SrSnO3/LaGa0.75Sc0.25O3 on Y0.5Bi0.5Ga0.75Lu0.25O3(001) by an ML model of a dielectric-dependent hybrid + spin-orbit coupling (remark: this method failed a lab check) → hole barrier from the first layer into the second -0.7 eV
WB7 (Cmmm) by ML-DFT-HSE06 → estimated band gap 0.0 eV
orthorhombic PdPtCu4 (Cmcm) by ML-PBEsol + spin-orbit coupling → resistivity at 300 K 5 μΩ cm
CuFeO2 (11-20) on top of RbCaF3 (100) by ML-r2SCAN+rVV10 with HSE06 band edges → valence offset (film less substrate) 4.6 eV
bilayer NbCl3 by ML-r2SCAN+rVV10 (remark: this method failed a lab check) → work of separation 0.21 J/m²
rhombohedral AgY4SbO5 (R-3) by ML-DFT-r2SCAN → mean electron effective mass 0.8 electron masses
LaPd3 (110) with a Li2Te (110) overlayer by ML-r2SCAN+rVV10 (remark: this method failed a lab check) → work of separation 1.6 J/m²
cubic Sc10Ti5BiAs12(111) surface (Fm-3m) by ML-DFT-r2SCAN → work function 4.1 eV